README: all listed values are machine-learned estimates of what the stated method would give and should not be cited as calculations or measurements. Some random noise has been added.

With exchange and correlation described by ML-HSE06, the total complex binding energy (summed formation energies of the neutral constituents minus that of the neutral cluster) for the Be2BiV cluster in Ge (Fd-3m) is 3.27 eV.
The total association energy (energy released when the vacancy and all dopants come together, all species neutral) for a cluster of one Be and one Mg substituted next to a vacancy in Ge, according to ML-HSE06, is 3.22 eV.
Next is interstitial Pt attached to the vacancy-centred In2V cluster in germanium, where ML-HSE06 puts the incremental binding energy (separate cluster and interstitial minus the combined complex, all neutral) at about 2.9 eV.
The ML-HSE06 prediction for the stepwise interstitial binding energy of a dopant-vacancy complex of composition Zn4V in Ge after capturing Nb at an interstitial site (remark: all defects neutral) is about 2.40 eV.
Result for a pair of adjacent defects in germanium comprising an interstitial Mn atom and In occupying one Ge site, ML-HSE06 level, defect binding energy (pair and separate parts all uncharged, positive means bound): 1.2 eV.
At the ML-HSE06 level, the binding energy (separated minus paired, all defects neutral) for silicon containing Li substituting for Si and Na at an interstitial site as nearest neighbours is 1.7 eV.
For a single Ag interstitial and the Mo_i defect on neighbouring sites in Ge (Fd-3m), the complex binding energy (sum of the two neutral formation energies minus that of the neutral pair) at the ML-HSE06 level of theory is 0.8 eV.
Entry for an extra S atom between lattice sites directly beside one Mg atom in place of a host Ge atom in germanium: ML-HSE06 binding energy (separated minus paired, all defects neutral) = 1.4 eV.
